| Compound | Space group | Theory | E_f [eV per atom] |
|---|---|---|---|
| Hf2MnPt | P4/mmm | ML-r²SCAN | -0.57 |